Properties predicted by machine learning for materials that may not exist

With ML-r2SCAN with HSE06 band edges, we obtain for the Rh3Se8/aluminum nitride (10-10) interface (remark: this method failed a lab check) a barrier height ΦBn of 3.05 eV.
Calculations on glassy tantalum hafnium zirconium oxide (Ta0.47Hf0.42Zr0.11O2.235) with ML-r2SCAN (remark: a learned potential made the glass) yield a static relative permittivity of 19.1.
Calculations on glassy S-Ga (19 at.% Ga, balance S) with an ML model of a learned potential yield a density (d) of 2.47 g/cm3.
Calculations on crystalline Hf3MoN4 on amorphous alumina, interfacial oxygen 2 nm⁻² with ML-r2SCAN (remark: a learned potential made the glass; this method failed a lab check) yield an eWF of 3.89 eV.
Calculations on a neutral Vac_Cd center in tetragonal NiCd2HgO4 (I-4) (Cd-rich chemical potentials) with ML-r2SCAN yield a defect formation enthalpy ΔHf of 4.33 eV.
With ML-r2SCAN+rVV10 with HSE06 band edges, we obtain for dysprosium oxide (110) on Ca4As2O (001) (remark: 4f levels left out) a valence-band offset (film minus the substrate) of -3.50 eV.
Calculations on triniobium aluminide on amorphous hafnium oxide with ML-r2SCAN (remark: a learned potential made the glass) yield a W_sep (unrelaxed) of 2.47 J/m2.
With ML-r2SCAN, we obtain for monoclinic AlTa7Si2Ge (C2/c) a predicted energy gap of 0.00 eV.